# ML estimates for materials that may not exist

Li2Mg3Si2 (space group No. 160)
functional: ML-r2SCAN meta-GGA
directionally averaged lattice thermal conductivity κ_l at 300 K for a monoisotopic composition (Peierls–Boltzmann equation, r2SCAN): 3.4 W/(m·K)

Ho3Cu6Sn5 (space group Immm), (103) surface
functional: ML-r2SCAN meta-GGA
E_vac − E_F: 4.04 eV

MnFeZn2 (space group I4/mmm), (103) surface
functional: ML-r2SCAN meta-GGA
E_vac − E_F: 4.30 eV

As7Hf4SbZn8 (space group No. 164)
functional: ML-r2SCAN meta-GGA
bare plasma frequency ω_pl: 2.88 eV